Machine-learning estimates for real and hypothetical materials (not simulated directly):

With ML-DFT-r2SCAN, we obtain for Ba$_4$PtO$_6$ (R-3c) (at 300 K) a lattice thermal conductivity κ$_L$ for 100 nm grains of 2.17 W m-1 K-1.
With ML-r2SCAN+U, we obtain for Ca$_2$Pd$_3$O$_8$ (I-4) (at 300 K) a lattice thermal conductivity κ$_L$ for 100 nm grains of 7.5 W m-1 K-1.
Calculations on ZnFe2GeS6 (R3) (at 300 K) with ML-r2SCAN+U yield a lattice thermal conductivity κ$_L$ for 100 nm grains of 2.12 W m-1 K-1.
Calculations on Ba3(BO3)P (P63/mmc) (at 300 K) with ML-DFT-r2SCAN yield a lattice thermal conductivity κ$_L$ for 100 nm grains of 1.25 W m-1 K-1.
Calculations on ZnSnP$_2$ (I-42d) (at 300 K) with ML-DFT-r2SCAN yield a lattice thermal conductivity κ$_L$ for 100 nm grains of 11.1 W m-1 K-1.
With ML-DFT-r2SCAN, we obtain for CdCaIn4O8 (R3m) (at 300 K) a lattice thermal conductivity κ$_L$ for 100 nm grains of 4.26 W m-1 K-1.
Calculations on Na$_{14}$Zn$_2$O$_9$ (P-3) (at 300 K) with ML-r2SCAN+U yield a lattice thermal conductivity κ$_L$ for 100 nm grains of 2.27 W m-1 K-1.
Calculations on SrSm$_2$PtO$_5$ (P4/mbm) (at 300 K) with ML-DFT-r2SCAN yield a lattice thermal conductivity κ$_L$ for 100 nm grains of 2.18 W m-1 K-1.
Calculations on Ca$_2$WF$_8$ (C2/m) (at 300 K) with ML-r2SCAN+U yield a lattice thermal conductivity κ$_L$ for 100 nm grains of 2.34 W m-1 K-1.
With ML-DFT-r2SCAN, we obtain for K$_4$SnO$_4$ (P-1) (at 300 K) a lattice thermal conductivity κ$_L$ for 100 nm grains of 1.08 W m-1 K-1.
Calculations on PbTcO3 (R-3c) (at 300 K) with ML-DFT-r2SCAN yield a lattice thermal conductivity κ$_L$ for 100 nm grains of 2.14 W m-1 K-1.
Calculations on Sr$_3$Ni$_3$GeTe$_3$O$_{20}$ (P312) (at 300 K) with ML-r2SCAN+U yield a lattice thermal conductivity κ$_L$ for 100 nm grains of 4.7 W m-1 K-1.
With ML-r2SCAN+rVV10, we obtain for AgZn$_2$AlSe$_4$ (I-42m) (at 300 K) a lattice thermal conductivity κ$_L$ for 100 nm grains of 1.73 W m-1 K-1.
Calculations on Mn$_2$Al$_4$Sn$_5$O$_{18}$ (Cccm) (at 300 K) with ML-r2SCAN+U yield a lattice thermal conductivity κ$_L$ for 100 nm grains of 5.7 W m-1 K-1.
With ML-DFT-r2SCAN, we obtain for Ho$_3$ZrO$_7$ (Amm2) (at 300 K) a lattice thermal conductivity κ$_L$ for 100 nm grains of 2.58 W m-1 K-1.
Calculations on MnCo$_2$F$_6$ (P-31m) (at 300 K) with ML-r2SCAN+U yield a lattice thermal conductivity κ$_L$ for 100 nm grains of 5.1 W m-1 K-1.